Machine-learning estimates, not calculations

Formula & Space group & System & Theory & Remark & Result \\
\hline
2H-aluminum nitride & - & nitrogen–magnesium defect pair (N$_\text{i}$–Mg$_\text{Al}$) & surrogate HSE06 & shallow levels aren't counted & transition level above valence band (-1/-2) 3.46 eV \\
wurtzite gallium nitride & - & silicon–molybdenum defect pair (Si$_\text{Ga}$–Mo$_\text{Ga}$) & estimated HSE06 & shallow levels aren't counted & transition level above valence band (+3/+2) 1.06 eV \\
corundum (alumina) & - & beryllium–arsenic defect pair (Be$_\text{Al}$–As$_\text{O}$) & surrogate HSE06 & shallow levels aren't counted & transition level above valence band (+2/+1) 2.48 eV \\
2H-molybdenum disulfide & P6$_{3}$/mmc, No. 194 & yttrium–silicon defect pair (Y$_\text{Mo}$–Si$_\text{Mo}$) & ML-estimated HSE06 & shallow levels aren't counted & transition level above valence band (-2/-3) 1.1 eV \\
α-quartz silica & P3$_{2}$21, No. 154 & magnesium–arsenic defect pair (Mg$_\text{Si}$–As$_\text{O}$) & ML-predicted HSE06 & shallow levels aren't counted & transition level above valence band (-2/-3) 6.12 eV \\
rhombohedral perovskite lanthanum aluminate & - & carbon–arsenic defect pair (C$_\text{O}$–As$_\text{La}$) & surrogate HSE06 & shallow levels aren't counted & transition level above valence band (-1/-2) 3.42 eV \\
cubic diamond (carbon) & - & sodium–nitrogen defect pair (Na$_\text{i}$–N$_\text{i}$) & ML-estimated HSE06 & shallow levels aren't counted & transition level above valence band (+1/0) 1.75 eV \\
wurtzite ZnO & P63mc & F on O's site next to interstitial vanadium (V, which isn't a vacancy) & estimated HSE06 & shallow levels aren't counted & transition level above valence band (+4/+3) 0.78 eV \\
β-Ga2O3 & C2/m & P on Ga's site next to Ti on Ga's site & ML-predicted HSE06 & shallow levels aren't counted & transition level above valence band (+2/+1) 3.61 eV \\
tetragonal hafnium silicate & I4$_{1}$/amd, No. 141 & hydrogen–zinc defect pair (H$_\text{i}$–Zn$_\text{Si}$) & surrogate HSE06 & shallow levels aren't counted & transition level above valence band (0/-1) 1.3 eV \\
4H-SiC & P63mc & B on C's site next to Sn on C's site & ML-predicted HSE06 & shallow levels aren't counted & transition level above valence band (+1/0) 1.07 eV \\
bixbyite In2O3 & Ia-3 & W on In's site next to interstitial vanadium (V, which isn't a vacancy) & ML-predicted HSE06 & shallow levels aren't counted & transition level above valence band (+4/+3) 1.78 eV \\